Ca$_3$Al$_2$O$_6$ [I4/mmm] by ML-r²SCAN (remark: without LO-TO splitting) => highest-frequency Γ mode without LO–TO splitting 790 1/cm
Ce6Mg3Zr3Sc3N17 [C222] by ML-r²SCAN (remark: without LO-TO splitting) => highest-frequency Γ mode without LO–TO splitting 669 1/cm
BaZnPF [P4/nmm] by ML-r2SCAN+rVV10 (remark: without LO-TO splitting) => highest-frequency Γ mode without LO–TO splitting 319 1/cm
Y3AgGeS7 [P63] by ML-r²SCAN (remark: without LO-TO splitting) => highest-frequency Γ mode without LO–TO splitting 428 1/cm
Mg(CN)2 [P-43m] by ML-r²SCAN (remark: without LO-TO splitting) => highest-frequency Γ mode without LO–TO splitting 2302 1/cm
Ca3UFe4Ge6 [P2/c] by ML-r²SCAN (remark: without LO-TO splitting) => highest-frequency Γ mode without LO–TO splitting 289 1/cm
MgN6 [P2/m] by ML-r²SCAN (remark: without LO-TO splitting) => highest-frequency Γ mode without LO–TO splitting 2433 1/cm
K$_2$AgSb [Cmcm] by ML-r2SCAN+rVV10 (remark: without LO-TO splitting) => highest-frequency Γ mode without LO–TO splitting 191 1/cm
Hf5C3 [I4/mcm] by ML-r²SCAN (remark: without LO-TO splitting) => highest-frequency Γ mode without LO–TO splitting 644 1/cm
CsLaTe2 [R-3m] by ML-r2SCAN+rVV10 (remark: without LO-TO splitting) => highest-frequency Γ mode without LO–TO splitting 138 1/cm
Ba$_2$Pd [I4$_1$/amd] by ML-r²SCAN (remark: without LO-TO splitting) => highest-frequency Γ mode without LO–TO splitting 110 1/cm
löllingite (FeAs$_2$) by ML-r2SCAN+rVV10 (remark: without LO-TO splitting) => highest-frequency Γ mode without LO–TO splitting 342 1/cm